Neural-network predictions for known or invented materials:

compound & method & remark & work of separation [J/m2] \\
\hline
interface between palladium(001) and nickel monosilicide (210) (MnP structure) & ML-r2SCAN+rVV10 & this method failed a lab check & 4.12 \\